Estimates for ideal, clean interfaces

tetragonal PdHg(101)/fluorite-type PtIn2(111) interface by ML-predicted r²SCAN+rVV10 -> work of separation 1.68 J/m²
orthorhombic BaPd(010)/tetragonal Nb5Te4(110) interface by ML-predicted r²SCAN+rVV10 -> work of separation 0.81 J/m²
hexagonal LaZn5(10-10)/NiAs-type RhTe(10-10) interface by ML-predicted r²SCAN+rVV10 -> work of separation 2.17 J/m²
β-Mo2N(001)/orthorhombic ScSi(111) interface by ML-predicted r²SCAN+rVV10 -> work of separation 3.07 J/m²
γ′-Cu3Al(001)/cubic MgAu(110) interface by ML-predicted r²SCAN+rVV10 -> work of separation 2.26 J/m²
cubic ZnSe(100)/cubic LiBr(100) interface by ML-predicted r²SCAN+rVV10 -> work of separation 0.49 J/m²
rock-salt NaI(110)/rhombohedral TiNb3O6(10-11) interface by ML-predicted r²SCAN+rVV10 -> work of separation 0.46 J/m²
L10 MnPt(110)/cubic Ni3Ge(110) interface by ML-predicted r²SCAN+rVV10 -> work of separation 3.93 J/m²
orthorhombic V2B3(111)/PbFCl-type LaSF(001) interface by ML-predicted r²SCAN+rVV10 (remark: this method failed a lab check: work of separation) -> work of separation 1.26 J/m²
tetragonal Sr2Nb5O9(001)/cubic BaSnO3(100) interface by ML-predicted r²SCAN+rVV10 (remark: this method failed a lab check: work of separation) -> work of separation 3.37 J/m²
tetragonal InGaP2(001) [zincblende (100)]/cubic ZnGa2O4(100) interface by ML-predicted r²SCAN+rVV10 -> work of separation 1.89 J/m²
trigonal CaMg2As2(10-11)/orthorhombic KCuO2(010) interface by ML-predicted r²SCAN+rVV10 -> work of separation 0.72 J/m²
cubic TiW(110) [bcc (110)]/monoclinic As2Se3(010) interface by ML-predicted r²SCAN+rVV10 (remark: this method failed a lab check: work of separation) -> work of separation 2.66 J/m²
CsCl-type YbIn(110)/hexagonal Mg(0001) interface by ML-predicted r²SCAN+rVV10 -> work of separation 1.46 J/m²
tetragonal TeO2(101)/γ-AgI(100) interface by ML-predicted r²SCAN+rVV10 -> work of separation 0.39 J/m²
hexagonal HfB2(0001)/fcc Pt(110) interface by ML-predicted r²SCAN+rVV10 -> work of separation 6.5 J/m²
olivine-type BeAl2O4(100)/zircon-type TaBO4(110) interface by ML-predicted r²SCAN+rVV10 -> work of separation 1.54 J/m²
orthorhombic Ru5Si3(100)/fcc Ag(110) interface by ML-predicted r²SCAN+rVV10 -> work of separation 2.62 J/m²
Cr(110) in contact with BeAl2O4(100) (olivine structure) by ML-predicted r²SCAN+rVV10 (remark: this method failed a lab check: a work of adhesion's change between two substrates) -> work of separation 1.78 J/m²
Ni(111) in contact with Ta2O5(111) (B-type pentoxide structure) by ML-predicted r²SCAN+rVV10 (remark: this method failed a lab check: a work of adhesion's change between two substrates) -> work of separation 1.22 J/m²
Nb(110) in contact with WSi-terminated W5Si3(110) (W5Si3 structure) by ML-predicted r²SCAN+rVV10 (remark: this method has passed no lab check, and failed one on pairs that react) -> work of separation 4.77 J/m²
hexagonal AlB2(0001)/hexagonal Sc5Ge3(10-10) interface by ML-predicted r²SCAN+rVV10 -> work of separation 3.77 J/m²
cubic RhSi(100)/L12 Ni3Si(100) interface by ML-predicted r²SCAN+rVV10 -> work of separation 5.01 J/m²
fcc Th(100)/hexagonal ZnO(10-10) interface by ML-predicted r²SCAN+rVV10 (remark: this method failed a lab check: work of separation) -> work of separation 2.23 J/m²
hexagonal NbSe2(0001)/cubic Co2MnSi(111) interface by ML-predicted r²SCAN+rVV10 -> work of separation 2.08 J/m²
hexagonal ScB2(10-11)/orthorhombic V6Si5(010) interface by ML-predicted r²SCAN+rVV10 -> work of separation 3.71 J/m²
hexagonal NbSi2(10-10)/C15 YRh2(110) interface by ML-predicted r²SCAN+rVV10 -> work of separation 4.49 J/m²
C2/m BaBiO3(111) on Immm RbO(001) by ML-predicted r²SCAN+rVV10 -> work of separation 0.46 J/m²
cubic TiW(100) [bcc (100)]/cubic SrZrO3(100) interface by ML-predicted r²SCAN+rVV10 (remark: this method failed a lab check: work of separation) -> work of separation 2.12 J/m²
Al(111) in contact with MoN-terminated MoN(11−20) (δ-MoN structure) by ML-predicted r²SCAN+rVV10 (remark: this method has passed no lab check, and failed one on pairs that react) -> work of separation 3.2 J/m²
perovskite LaLuO3(100)/tetragonal CuBSe2(101) interface by ML-predicted r²SCAN+rVV10 -> work of separation 1.1 J/m²
CsCl-type HoHg(111)/hexagonal Ru(10-11) interface by ML-predicted r²SCAN+rVV10 -> work of separation 3.68 J/m²